Estimates for ideal, clean interfaces

Fm-3m LaN(100) on top of I-4 Cu₂ZnSnS₄(100)
functional: estimated r2SCAN+rVV10
work of interfacial separation: 1.05 J m-2

P4/nmm InBi(001) on top of Ia-3 In₂O₃(100)
functional: estimated r2SCAN+rVV10
remark: this method failed a lab check: work of separation
work of interfacial separation: 0.97 J m-2

I4/mmm Ba₂ZrO₄(001) on top of Pmmm KAuO₂(010)
functional: estimated r2SCAN+rVV10
work of interfacial separation: 0.34 J m-2

I4₁md NbP(001) on top of F-43m BeTe(100)
functional: estimated r2SCAN+rVV10
remark: this method failed a lab check: work of separation
work of interfacial separation: 2.11 J m-2

Fm-3m ZrN(100) on top of Pnma MgB₄(101)
functional: estimated r2SCAN+rVV10
remark: this method failed a lab check: work of separation
work of interfacial separation: 2.16 J m-2

I4/mmm Sr₃Ti₂O₇(001) on top of P-1 CaGe₂O₅(010)
functional: estimated r2SCAN+rVV10
work of interfacial separation: 0.6 J m-2

P6₃/mmc Ti₃Al(10-10) on top of P4₂/mnm MgF₂(101)
functional: estimated r2SCAN+rVV10
remark: this method failed a lab check: work of separation
work of interfacial separation: 1.66 J m-2

Fddd TiSi₂(001) on top of Pnma LaFeO₃(110)
functional: estimated r2SCAN+rVV10
remark: this method failed a lab check: work of separation
work of interfacial separation: 1.39 J m-2

P2₁2₁2 Pd₇Se₄(110) on top of Pnma SrCO₃(001)
functional: estimated r2SCAN+rVV10
remark: this method failed a lab check: work of separation
work of interfacial separation: 0.73 J m-2

Pb(111) on WSi2(101) (molybdenum disilicide structure)
functional: estimated r2SCAN+rVV10
remark: this method has passed no lab check, and failed one on pairs that react
work of separation (WoS): 1.45 J m-2

Pmmn RuB₂(100) on top of R-3m Y₂C(0001)
functional: estimated r2SCAN+rVV10
work of interfacial separation: 3.3 J m-2

I-4 BAsO4(100) on P42/mmc PtS(110)
functional: estimated r2SCAN+rVV10
work of interfacial separation: 0.43 J m-2

W(110) on Zr-ended ZrB2(0001) (aluminium diboride structure)
functional: estimated r2SCAN+rVV10
remark: this method has passed no lab check, and failed one on pairs that react
work of separation (WoS): 4.96 J m-2

P-3m1 SiTe₂(10-10) on top of Pm-3m TbMg(110)
functional: estimated r2SCAN+rVV10
work of interfacial separation: 1.95 J m-2

I4₁/amd TiO₂(101) on top of Pbcn CaNb₂O₆(100)
functional: estimated r2SCAN+rVV10
work of interfacial separation: 0.76 J m-2

Pm-3m Ti3AlN(100) on P63/mmc Ru(10-10)
functional: estimated r2SCAN+rVV10
work of interfacial separation: 4.73 J m-2

P-62m TaN(10-10) on top of P4/nmm ZrS(001)
functional: estimated r2SCAN+rVV10
work of interfacial separation: 1.99 J m-2

R3m ZrCl₂(0001) on top of P2₁/c Pb₂O₃(10-1)
functional: estimated r2SCAN+rVV10
work of interfacial separation: 0.31 J m-2

Ibam SiS2(010) on R-3m RbLuO2(0001)
functional: estimated r2SCAN+rVV10
work of interfacial separation: 0.19 J m-2

Pm-3m LaPb₃(110) on top of P-6m2 NbN(10-12)
functional: estimated r2SCAN+rVV10
work of interfacial separation: 2.36 J m-2

Fm-3m Cu(110) on Fdd2 PtF4(110)
functional: estimated r2SCAN+rVV10
remark: this method failed a lab check: work of separation
work of interfacial separation: 2.45 J m-2

Fm-3m Pb(100) on Fm-3m LiCl(100)
functional: estimated r2SCAN+rVV10
remark: this method failed a lab check: work of separation
work of interfacial separation: 0.29 J m-2

Pm-3m HfIr₃(100) on top of Fd-3m YPt₂(110)
functional: estimated r2SCAN+rVV10
work of interfacial separation: 4.03 J m-2

P-3m1 Sc₂C(0001) on top of P6₃/mmc TlInS₂(0001)
functional: estimated r2SCAN+rVV10
remark: this method failed a lab check: work of separation
work of interfacial separation: 0.75 J m-2